Values estimated by a neural network for real and hypothetical materials.

We ran ML-r2SCAN+rVV10 on amorphous W64Te19Bi9Ti8 oxide (remark: a learned potential made the glass) and found that its density is 5.84 g/cm³.